These calculated values have been blurred a little, so none is exact.

This section concerns the As-for-Si substitution in layer 1 of a-Ti₀.₅₀Si₀.₅₀/Si interface sample 7 (site 3, NN: 4 Ti + 2 Si), whose n-SBH change in approximate r2SCAN (VASP, relaxed, k points: 4) is 0.0 eV.
Applied to the 2D heterostructure PtSeS/ZrS₂ (remark: this method failed a lab check: barrier for holes), approximate r2SCAN+rVV10 with HSE06 band edges gives the valence band offset ΔEv (positive if lower in the top layer) as about -0.37 eV.
For the shift in band alignment of Si₀.₇₅Ge₀.₂₅ with respect to silicon of the O interstitial at the interface between Si₀.₇₅Ge₀.₂₅ and the Si(001) substrate (0.84×10¹⁴ per cm²) (remark: the alloy is an ordered stand-in; a nearly equal site gives another shift), approximate r²SCAN yields about 0.0 eV.
Question: For C in place of Ge or Si at the interface of Si0.75Ge0.25 on Si(110) (1.19×10¹⁴ per cm²) (remark: the alloy is an ordered stand-in), what is the energy at the Si site in bulk Si₀.₇₅Ge₀.₂₅ relative to the main interface site in approximate r²SCAN? Answer: about 0.10 eV.
In the case of substitutional In on Ge or Si sites at the Si₀.₅Ge₀.₅/Ge(001) interface (1.55×10¹⁴ per cm²) (remark: the alloy is an ordered stand-in), the energy difference ΔE for Ge-site substitution in the first Si₀.₅Ge₀.₅ atomic layer, measured from the main interface site from approximate r²SCAN is 0.1 eV.
As for a pair made of an O-for-P substitution and a Te-for-P substitution in zinc-blende gallium phosphide (F4̄3m, No. 216), the minimum energy found with respect to the nearest pair for charge +2 and defect–defect distance 5.45 Å with approximate r²SCAN comes out at 0.23 eV.
Within the approximate HSE06 approximation, the 3D migration energy barrier Em for Cuᵢ migration in rhombohedral lanthanum aluminate (q = +2, unpaired electrons: 1) takes the value about 2.26 eV.
For a system consisting of the Si-doped Ir Σ5(310) GB (interstitial site 1), the approximate r²SCAN E_seg per defect is -1.20 eV.
Note on an interfacial Ga_Ge or Ga_Si defect in the Ge/Si(111) heterostructure (1.95×10¹⁴ per cm²): E(Si site, 2nd atomic layer of Si) − E(main interface site) with approximate r²SCAN is 0.30 eV.
This section concerns a vacancy of In next to a vacancy of P in zinc-blende InP (F-43m) (remark: v_In(0) can rearrange into a lower defect; the host may rearrange around v_In(0); v_In can rearrange into a lower defect), whose binding energy for neutral defects (isolated defects minus complex) in approximate HSE06 is 2.5 eV.
Within approximate PBE0, the (4+/3+) level relative to the valence band maximum for a vacancy of O next to a vacancy of O in cubic Y2O3 (Ia-3) comes to about 2.9 eV.
